Estimates, from a fitted model

Each compound, then its ML-estimated Debye temperature θ_D [K]
YCu2B2Se2O4 | 290
hexagonal VRuGa (P6_3/mmc) | 390
manganese diphosphide (MnP2) | 710
LaAl2Pd | 300
Li2TaAl | 330
TaAuNi2 | 250
Lu0.19Sc0.81MnSi | 450
Ca0.9Sn0.03S0.97Te0.1 (Fm-3m) | 370
Tb4Rh7As6 | 310
Dy4AgNi | 180
TiNbPC3 | 740
YSnAu2 | 160
SbAl2Pd5 | 250
ErPdB4 | 560
HfAlGa2 | 390
CuBSe2 | 340